Task: estimate the ML-r2SCAN meta-GGA result for CaGa4SnPd5Ru in Pmn21, no. 31.
Answer: product of resistivity and electron mean free path along the least favourable axis 31.1 ×10⁻¹⁶ Ω m²

Task: estimate the ML-r2SCAN meta-GGA result for TaZr3Rh in P-1, no. 2.
Answer: product of resistivity and electron mean free path along the least favourable axis 20.2 ×10⁻¹⁶ Ω m²

Task: estimate the ML-r2SCAN meta-GGA result for Ca2Fe2Al3 in C2/m, no. 12.
Answer: product of resistivity and electron mean free path along the least favourable axis 45.4 ×10⁻¹⁶ Ω m²

Task: estimate the ML-r2SCAN meta-GGA result for Au3Se2 in Fdd2, no. 43.
Answer: product of resistivity and electron mean free path along the least favourable axis 72 ×10⁻¹⁶ Ω m²

Q: What does ML-r2SCAN meta-GGA give for Zr2Cr in Pnma, no. 62?
A: The product of resistivity and electron mean free path along the least favourable axis is 36.7 ×10⁻¹⁶ Ω m².

Task: estimate the ML-r2SCAN meta-GGA result for Bi3S2 in Fdd2.
Answer: product of resistivity and electron mean free path along the least favourable axis 107 ×10⁻¹⁶ Ω m²

Q: What does ML-r2SCAN meta-GGA give for Ni3PtMg2Al3 in P-62m?
A: The product of resistivity and electron mean free path along the least favourable axis is 15.4 ×10⁻¹⁶ Ω m².

Q: What does ML-r2SCAN meta-GGA give for Sr2AgZn3Ge4 in P-4m2, no. 115?
A: The product of resistivity and electron mean free path along the least favourable axis is 48.5 ×10⁻¹⁶ Ω m².

Q: What does ML-r2SCAN meta-GGA give for LaScSi in P4/nmm, no. 129?
A: The product of resistivity and electron mean free path along the least favourable axis is 37.2 ×10⁻¹⁶ Ω m².

Q: What does ML-r2SCAN meta-GGA give for Ca8CrAl2 in C2/m?
A: The product of resistivity and electron mean free path along the least favourable axis is 63 ×10⁻¹⁶ Ω m².

Q: What does ML-r2SCAN+rVV10 give for AgSb3Bi4 in Amm2, no. 38?
A: The product of resistivity and electron mean free path along the least favourable axis is 27.9 ×10⁻¹⁶ Ω m².

Q: What does ML-r2SCAN meta-GGA give for Sm2Pd2Sn in P4/mbm, no. 127?
A: The product of resistivity and electron mean free path along the least favourable axis is 22.8 ×10⁻¹⁶ Ω m².

Q: What does ML-r2SCAN meta-GGA give for SrScAu2Sn2 in P-3m1, no. 164?
A: The product of resistivity and electron mean free path along the least favourable axis is 30.1 ×10⁻¹⁶ Ω m².

Q: What does ML-r2SCAN meta-GGA give for Ba2V2In in Immm, no. 71?
A: The product of resistivity and electron mean free path along the least favourable axis is 104 ×10⁻¹⁶ Ω m².

Task: estimate the ML-r2SCAN meta-GGA result for MgPt2In3 in Pmc21.
Answer: product of resistivity and electron mean free path along the least favourable axis 33.1 ×10⁻¹⁶ Ω m²

Q: What does ML-r2SCAN meta-GGA give for Ca3Sc5NiAg3Sn6 in P63/mcm?
A: The product of resistivity and electron mean free path along the least favourable axis is 62 ×10⁻¹⁶ Ω m².

Task: estimate the ML-r2SCAN meta-GGA result for CaNiSn4 in Cmcm, no. 63.
Answer: product of resistivity and electron mean free path along the least favourable axis 19.5 ×10⁻¹⁶ Ω m²

Task: estimate the ML-r2SCAN meta-GGA result for Y2Zn39Mo3Pd12 in C2/m, no. 12.
Answer: product of resistivity and electron mean free path along the least favourable axis 31.0 ×10⁻¹⁶ Ω m²

Q: What does ML-r2SCAN meta-GGA give for LuPdAs2 in P4/nmm, no. 129?
A: The product of resistivity and electron mean free path along the least favourable axis is 26.1 ×10⁻¹⁶ Ω m².

Task: estimate the ML-r2SCAN meta-GGA result for Sm2VGe3 in Pnma.
Answer: product of resistivity and electron mean free path along the least favourable axis 69 ×10⁻¹⁶ Ω m²

Q: What does ML-r2SCAN meta-GGA give for HfSc3C2Se2 in P3m1, no. 156?
A: The product of resistivity and electron mean free path along the least favourable axis is 177 ×10⁻¹⁶ Ω m².

Task: estimate the ML-r2SCAN meta-GGA result for Nb2Sn in I4/mmm.
Answer: product of resistivity and electron mean free path along the least favourable axis 18.4 ×10⁻¹⁶ Ω m²

Q: What does ML-r2SCAN meta-GGA give for CaAu2Ga2 in P21/m, no. 11?
A: The product of resistivity and electron mean free path along the least favourable axis is 31.1 ×10⁻¹⁶ Ω m².

Task: estimate the ML-r2SCAN meta-GGA result for GaCr2Ho2S8 in Imm2, no. 44.
Answer: product of resistivity and electron mean free path along the least favourable axis 327 ×10⁻¹⁶ Ω m²